Predictions of a model fitted to DFT for materials that may not exist (not first-principles results).

[ML-DFT (r2SCAN)] Zn₂Os₃O₈ (C2/m): predicted direct band gap with SOC = 0.4 eV
[ML-DFT (r2SCAN)] Ba3Ca2CdO6 (P21212): binding energy of the electron polaron = 133 meV
[ML-DFT (r2SCAN)] Zr₂Ga₇C₅ (Pmm2): transverse elastic wave velocity vt = 3.8 km/s
[ML-r2SCAN+rVV10] Sr₂HfTeAs (P2₁/m): percentage of solar radiation absorbed by an opaque slab = 70 %